Output of a DFT surrogate for materials that may not exist (not simulated directly):

Calculations on Cs3CrCl6 (space group R-3c) with ML-r2SCAN+U+rVV10 yield a vibrational Helmholtz free energy at 100 K of 17.4 meV atom⁻¹.